- Ba3Sn2O5S2 in I4/mmm, (Sn_Ba + Ba_Sn) defect complex, charge: 0: ML-r2SCAN meta-GGA total energy change on exchanging the positions of two nearby atoms 4.2 eV
- Ga7B8Rh in P1, (B_Ga + Ga_B) defect complex, charge: 0: ML-r2SCAN meta-GGA total energy change on exchanging the positions of two nearby atoms 1.7 eV
- KNa7Pt8As8S16 in P1, K and Na on each other's sites, charge: 0: ML-r2SCAN meta-GGA total energy change on exchanging the positions of two nearby atoms 0.1 eV
- Er2RhB6 in Pbam, Rh–Er antisite pair, charge: 0: ML-r2SCAN meta-GGA total energy change on exchanging the positions of two nearby atoms 5.0 eV
- PrP5O14 in P1, (P_Pr + Pr_P) defect complex, charge: 0: ML-r2SCAN meta-GGA total energy change on exchanging the positions of two nearby atoms 5.4 eV
- Gd5Zn3 in P63/mcm, (Gd_Zn + Zn_Gd) defect complex, charge: 0: ML-r2SCAN meta-GGA total energy change on exchanging the positions of two nearby atoms 1.5 eV
- La4GaGe2 in I-42d, (La_Ga + Ga_La) defect complex, charge: 0: ML-r2SCAN meta-GGA total energy change on exchanging the positions of two nearby atoms 2.2 eV
- ordered PdIn0.25Al0.75 in R-3m, (Pd_In + In_Pd) defect complex, charge: 0: ML-r2SCAN meta-GGA total energy change on exchanging the positions of two nearby atoms 1.1 eV
- Ti6CuBi2 in P-62m, Bi and Cu on each other's sites, charge: 0: ML-r2SCAN meta-GGA total energy change on exchanging the positions of two nearby atoms 1.6 eV
- TiB in P-6m2, (B_Ti + Ti_B) defect complex, charge: 0: ML-r2SCAN meta-GGA total energy change on exchanging the positions of two nearby atoms 8.8 eV
- Sr2PdZn7 in P-4m2, (Zn_Sr + Sr_Zn) defect complex, charge: 0: ML-r2SCAN meta-GGA total energy change on exchanging the positions of two nearby atoms 2.3 eV
- Sc2Co2AgZn5 in P4/mbm, (Co_Zn + Zn_Co) defect complex, charge: 0: ML-r2SCAN meta-GGA total energy change on exchanging the positions of two nearby atoms 0.0 eV
- K8SrBe7GeO14 in C2/c, (K_Be + Be_K) defect complex, charge: 0: ML-r2SCAN meta-GGA total energy change on exchanging the positions of two nearby atoms 2.8 eV
- Zn7Be8IrS16 in P1, (Zn_Ir + Ir_Zn) defect complex, charge: 0: ML-r2SCAN+rVV10 total energy change on exchanging the positions of two nearby atoms 0.0 eV
- CsKAs2P in Fmmm, (P_As + As_P) defect complex, charge: 0: ML-r2SCAN+rVV10 total energy change on exchanging the positions of two nearby atoms 0.1 eV
- Ca3Cu4Sn13 in Pm-3n, (Sn_Ca + Ca_Sn) defect complex, charge: 0: ML-r2SCAN meta-GGA total energy change on exchanging the positions of two nearby atoms 0.7 eV